Surrogate-model predictions

With ML-predicted r2SCAN+rVV10, we obtain for NbP(101) on a VB(111) substrate a work of separation (WoS) of 3.98 J m⁻². With ML-predicted r2SCAN+rVV10, we obtain for TbMg(110) on an YFeO$_{3}$(110) substrate (remark: this method failed a lab check: work of separation) a work of separation (WoS) of 2.78 J m⁻². With ML-predicted r2SCAN+rVV10, we obtain for TaS$_{3}$(10$\bar{1}$) on a Ta$_{2}$Ni(101) substrate a work of separation (WoS) of 2.91 J m⁻². Calculations on Ag$_{2}$ZnSnS$_{4}$(103) on a Ge(110) substrate with ML-predicted r2SCAN+rVV10 yield a work of separation (WoS) of 1.33 J m⁻². With ML-predicted r2SCAN+rVV10, we obtain for TaB$_{2}$(0001) on a TaNi$_{3}$(010) substrate a work of separation (WoS) of 5.6 J m⁻². Calculations on SbI$_{3}$(01$\bar{1}$2) on a BaSe$_{3}$(100) substrate with ML-predicted r2SCAN+rVV10 yield a work of separation (WoS) of 0.48 J m⁻². Calculations on RbTmO$_{2}$(0001) on a Sr$_{4}$As$_{2}$O(001) substrate with ML-predicted r2SCAN+rVV10 yield a work of separation (WoS) of 0.27 J m⁻². With ML-predicted r2SCAN+rVV10, we obtain for Re(0001) on corundum-structured In$_{2}$O$_{3}$(01$\bar{1}$2) (remark: this method failed a lab check: a work of adhesion's change between two substrates) an interfacial cleavage energy of 2.24 J m⁻². With ML-predicted r2SCAN+rVV10, we obtain for Cu(111) on a LaP(100) substrate (remark: this method failed a lab check: work of separation) a work of separation (WoS) of 1.79 J m⁻². With ML-predicted r2SCAN+rVV10, we obtain for MoGe$_{2}$(001) on a NaCl(110) substrate (remark: this method failed a lab check: work of separation) a work of separation (WoS) of 0.54 J m⁻². Calculations on Th$_{3}$N$_{4}$(01$\bar{1}$5) on a Ge(111) substrate with ML-predicted r2SCAN+rVV10 yield a work of separation (WoS) of 1.79 J m⁻². Calculations on Immm V3B4(110) on P4/mmm FePd(001) with ML-predicted r2SCAN+rVV10 yield a work of separation (WoS) of 5.32 J m⁻².